{"formula": "tetragonal Mg2Cu5Pt2As", "sg": "P4mm, no. 99", "xc": "ML-DFT (r2SCAN)", "minimum Drude plasma frequency over polarization directions [eV]": 4.45}
{"formula": "Al8V6CrGa2", "sg": "Amm2", "xc": "ML-DFT (r2SCAN)", "DFT+SOC formation energy [eV/atom]": -0.23}